These calculated values have been blurred a little, so none is exact

* zinc-blende CdTe (#216), P(Te)-H(i) pair: approximate hybrid DFT (HSE06) binding energy for (P(Te)–H(i))^× from P(Te)′ + H(i)^• (> 0 is attractive) 1.39 eV
* HfZrO4 (Pc), interstitial H next to interstitial H, an ordered alloy: approximate hybrid DFT (HSE06) binding energy for Fermi level in the middle of the gap (> 0 is attractive) -0.17 eV
* wurtzite ZnO (#186), Ag(Zn)-H(i) pair: approximate hybrid DFT (HSE06) binding energy for (Ag(Zn)–H(i))^× from Ag(Zn)′ + H(i)^• (> 0 is attractive) 0.98 eV
* α-quartz SiO2, P(Si)-F(i) pair: approximate hybrid DFT (HSE06) (remark: P_Si–F_i(0) is lower with its parts further apart; F_i can rearrange into a lower defect) binding energy for Fermi level in the middle of the gap (> 0 is attractive) 1.23 eV